Estimates for ideal, clean interfaces

With surrogate r2SCAN+rVV10, we obtain for Pt(001) on top of SiO$_{2}$(001) (α-cristobalite structure) (remark: this method failed a lab check: a work of adhesion's change between two substrates) a reversible work per unit area to separate the interface into two free surfaces of 1.85 J m⁻².
With surrogate r2SCAN+rVV10, we obtain for the cubic GaSb(111)A/hexagonal BaAl$_{2}$O$_{4}$(0001) interface a work per unit area to separate the interface into two free surfaces of 0.91 J m⁻².
Calculations on the cubic NiSi$_{2}$(111)/tetragonal IrO$_{2}$(100) interface with surrogate r2SCAN+rVV10 yield a work per unit area to separate the interface into two free surfaces of 3.38 J m⁻².
Calculations on the cubic Cu(100)/monoclinic CuNbO$_{3}$(110) interface with surrogate r2SCAN+rVV10 (remark: this method failed a lab check: work of separation) yield a work per unit area to separate the interface into two free surfaces of 1.18 J m⁻².
Calculations on the orthorhombic Ga(100)/hexagonal MgB$_{2}$(10$\bar{1}$1) interface with surrogate r2SCAN+rVV10 yield a work per unit area to separate the interface into two free surfaces of 1.8 J m⁻².
Calculations on F-43m InP(111)A on P-3m1 MgI2(0001) with surrogate r2SCAN+rVV10 yield a work per unit area to separate the interface into two free surfaces of 0.27 J m⁻².
Calculations on Mg(0001) on top of ZnAl$_{2}$O$_{4}$(001) (spinel structure) with surrogate r2SCAN+rVV10 (remark: this method failed a lab check: a work of adhesion's change between two substrates) yield a reversible work per unit area to separate the interface into two free surfaces of 1.01 J m⁻².
Calculations on the cubic Pd(111)/W(110) [Im$\bar{3}$m] interface with surrogate r2SCAN+rVV10 yield a work per unit area to separate the interface into two free surfaces of 5.31 J m⁻².